Machine-learning estimates, not calculations

bixbyite In2O3, nearest-neighbor pair of a Mn interstitial and substitutional Ti on the In sublattice by ML-HSE06 (remark: shallow levels aren't counted) -> E_C − ε(+4/+3) 1.53 eV